# Predictions of a model fitted to DFT for materials that may not exist (not first-principles results)

- SnGeN2 [C2221]: ML-HSE06 predicted least direct gap with spin-orbit coupling 1.70 eV
- GaSbSe [Cm]: ML-r2SCAN+rVV10 predicted least direct gap with spin-orbit coupling 1.32 eV